Machine-learning estimates, not calculations

4H-SiC, sulfur-scandium pair (S_C–Sc_C) | ML-estimated DFT-HSE06 (remark: shallow levels aren't counted) | transition level ε(0/+) measured down from the CBM: 0.2 eV
monoclinic HfO₂ (space group P2₁/c), aluminum-nitrogen pair (Al_Hf–Nᵢ) | surrogate DFT-HSE06 | binding energy of the complex for Al_Hf (q = +1) + Nᵢ (q = +3) → (Al_Hf-Nᵢ) (q = +4) (> 0 is attractive): 2.31 eV